Approximate values: calculated results with some random noise added.

The approximate r2SCAN+rVV10 with HSE06 band edges result for the valence band step from SnSe2 to HfSe3 of SnSe2 on HfSe3 (remark: this method failed a lab check: barrier for holes) is 0.9 eV.
For the E_b for (Be_{Ga}–Ca_{Ga})^{2-} from Be_{Ga}^{-} + Ca_{Ga}^{-} (isolated defects minus complex) of a pair made of a substitutional Be impurity at the Ga site and a substitutional Ca impurity at the Ga site in beta-gallia (C2/m), approximate PBE0 yields -0.28 eV.
Checked the approximate r²SCAN energy of the highest-lying transition state in which the impurity atom moves for Li migration by the vacancy mechanism in ZnSe (F-43m, zinc-blende, on Zn's site, paired with a vacancy of Zn, charge -3) (remark: The guest and the vacancy have formal charges of one sign, so they may repel, and be kept together only by the definition) and got 0.10 eV.
For vacancy-mediated Ge diffusion on the Mo sublattice in molybdenum (Mo) (Im-3m, bcc), approximate r²SCAN gives the vacancy formation energy (E_vf) as 3.23 eV.
For a pair made of a substitutional Ba impurity at the Hf site and a substitutional La impurity at the Hf site in monoclinic hafnium dioxide (remark: the host may rearrange around Ba_Hf–La_Hf(-1)), the approximate r²SCAN metastable (2-/-) thermodynamic transition level above the valence band edge is about 0.0 eV.
If you need the E(Si site, 2nd Si0.75Ge0.25 atomic layer) − E(main interface site) for magnesium occupying Ge or Si lattice sites at the interface of Si0.75Ge0.25 on (110)-oriented silicon (1.19×10¹⁴ per cm²) (remark: another sort of site lies lower; the alloy is an ordered stand-in), approximate r²SCAN gives -0.01 eV.
For a pair made of a substitutional F impurity at the O site and an O-site vacancy in rhombohedral perovskite lanthanum aluminum oxide, approximate r²SCAN gives the minimum computed energy of the pair at 5.36 Å relative to the pair at its shortest separation (total charge +3) as -0.26 eV.
Estimated band line-up shift (GaAs minus Ge) for the GaAs/Ge(001) heterojunction with S replacing an interfacial Ge atom (0.78×10¹⁴ per cm²) (approximate r²SCAN): about 0.2 eV.
Our approximate PBE0 estimate of the (3-/+) thermodynamic transition level above the valence band edge for a pair made of a substitutional C impurity at the O site and a substitutional Ga impurity at the Zr site in monoclinic zirconium oxide (P21/c) is about 3.87 eV.
For ScPd2Ga in contact with 4H-SiC (0001) (remark: this method failed its lab check), approximate r2SCAN with HSE06 band edges gives the φ_Bn as 1.51 eV.
Applied to a pair made of a substitutional C impurity at the N site and a substitutional C impurity at the N site in wurtzite aluminium nitride (P63mc), approximate PBE0 gives the E_b for (C_{N}–C_{N})^{2+} from C_{N}^{+} + C_{N}^{+} (isolated defects minus complex) as about 2.36 eV.
